Surrogate-model predictions

Crystal	Symmetry	Case	Theory	Result
alpha-quartz SiO<sub>2</sub>	P3<sub>2</sub>21, #154	C at an interstitial site paired with vanadium at an interstitial site	estimated HSE	E<sub>b</sub> for Fermi energy at the conduction band edge (energy released on pairing) 1.18 eV
wurtzite AlN	P63mc	Al on N's site next to Na on Al's site	ML-estimated HSE	E<sub>b</sub> for Fermi energy at mid-gap (energy released on pairing) 3.64 eV
cubic GaP	-	In–Se complex (In<sub>Ga</sub>–Se<sub>P</sub>)	ML-predicted HSE	E<sub>b</sub> for Fermi energy at the valence band edge (energy released on pairing) 0.03 eV
hexagonal GaN	-	In–Mo complex (In<sub>Ga</sub>–Mo<sub>Ga</sub>)	estimated HSE	E<sub>b</sub> for Fermi energy at the conduction band edge (energy released on pairing) 0.05 eV